crystal & space group & case & theory & remark & result \\
\hline
OTi3N(001) slab & P4/nmm & - & ML-r²SCAN & - & work function 2.6 eV \\
tetragonal CuInSe2(110) covered by tetragonal AgInSe2(110) & - & - & ML-r2SCAN+rVV10 with HSE06 band edges & - & valence offset (film less substrate) -0.2 eV \\
ScSbSe3 & P21/m & Se-on-Sb antisite defect (SeSb) & ML-r2SCAN+rVV10 with HSE06 band edges & further charges may be stable & transition level above valence band (0/-1) 0.1 eV \\
Sr5Fe4Te6As5 & Cmmm & - & ML-r2SCAN+rVV10 & without LO-TO splitting & highest zone-center phonon 278 cm-1 \\
Si15N7O8F7 & Cmc21 & - & ML-r²SCAN & - & electron effective mass 1.9 m_e \\
melt-quenched amorphous zirconium zinc oxide (Zr0.75Zn0.25O1.75) & - & - & ML-r2SCAN with HSE06's shift & a learned potential made the glass; this method failed a lab check & predicted Tauc gap 5.0 eV \\
Ce2Zn17In3Pt2 intermetallic & Cm & - & ML-r²SCAN & - & plasma frequency 3.0 eV \\
tetragonal CaHCl(001)/cubic BaSnO3(100) & - & - & ML-r2SCAN+rVV10 & this method failed a lab check & work of separation 0.4 J/m² \\
melt-quenched amorphous silicon titanium yttrium oxide (Si0.62Ti0.31Y0.07O1.965) & - & - & ML-HSE & a learned potential made the glass & predicted gap with tail states 4.7 eV \\
C17H13AgClN3Te & P-1 & - & ML-HSE & - & predicted band gap 2.6 eV \\
Y2Ni3As4 (yttrium nickel arsenide) & P-4m2 & - & ML-r²SCAN & - & plasma frequency 3.7 eV \\
As & R-3m & isolated Cu solute atom & ML-r2SCAN+rVV10 & - & heat of solution from its element 0.9 eV \\
In(101)–1L-MoSSe (Se side down) interface & - & - & ML-r2SCAN+rVV10 with HSE06 band edges & this method failed a lab check & electron barrier 0.5 eV \\
Cd3Al2Se6 & R3 & at 300 K & ML-r²SCAN & - & isotopically pure lattice thermal conductivity 2.5 W/(m K) \\
amorphous Ni43Zn48Si9 & - & - & ML-r²SCAN & a learned potential made the glass & density 7.9 g/cm³ \\
Mn3O4 & Cmc21 & - & ML-r²SCAN & - & predicted band gap 0.8 eV \\
β-KBiS2(10-14)/cubic HfW2(100) & - & - & ML-r2SCAN+rVV10 & this method failed a lab check & work of separation 3.1 J/m² \\
MgSi on top of ZrO2 & - & - & ML-r²SCAN & a learned potential made the glass & unrelaxed work of separation 2.4 J/m² \\
Au5As2 (gold arsenide) & P63cm & - & ML-r²SCAN & - & predicted band gap 0.0 eV \\
BiSnSbO6 & P-31c & N on O's site & ML-r2SCAN with HSE06 band edges & further charges may be stable & transition level above valence band (0/-1) 1.1 eV \\
YbRu3B2 (ytterbium ruthenium boride) & P6/mmm & - & ML-r²SCAN & - & bulk modulus 227 GPa \\
SrBO4 & Pmc21 & - & ML-r2SCAN+U & - & formation energy -2.2 eV/atom \\
LaGaSO6(10-12) slab & P-31c & from the bulk band edges & ML-r²SCAN & - & ionization potential 7.4 eV \\
SiSeS & P21/c & B on Si's site, in the growth that favours it most & ML-r2SCAN+rVV10 with HSE06 band edges & further charges may be stable & formation energy with Fermi level in mid gap 0.6 eV \\